Properties predicted by machine learning (not first-principles results):

1. TlSnI₃ (thallium tin triiodide) (Cmcm), (011) face, from the bulk band edges: ML-r2SCAN+rVV10 ionization energy 5.86 eV
2. glassy 51ZrO₂–28HfO₂–21TiO₂ (mol%): ML-r2SCAN with HSE06's shift (remark: a learned potential made the glass; this method failed a lab check) estimated Tauc gap 4.40 eV